Estimates, from a fitted model

For each compound: ML-estimated band gap energy [eV]; ML-estimated highest phonon frequency [cm⁻¹]; ML-estimated Debye temperature [K]; ML-estimated mean atomic volume [Å³]
CdInCuS3: 1.90 342 240 22
AlCsF6Mn: 6.91 653 340 15.0
O3TmYb: 4.45 633 400 13.3
BeZnSi2As4: 1.79 515 400 20
Te0.85Se0.15: 0.52 167 150 33
MnH6O6Br4: 2.13 2584 200 15.2
CsPbBr0.67Cl2.33: 2.80 155 140 35
MgSn0.75Ge0.25Sb2: 0.62 275 220 33